Surrogate-model predictions (not first-principles results):

CrLaGeF (No. 129)
functional: ML-r²SCAN
C12: 46 GPa

PuNO4F (No. 15)
functional: ML-r2SCAN+U
C12: 23 GPa

Li3Cu2O4 (C2/m)
functional: ML-r²SCAN
C12: 54 GPa

Ni20AlGe14 (nickel aluminum germanide) (No. 225)
functional: ML-r²SCAN
C12: 143 GPa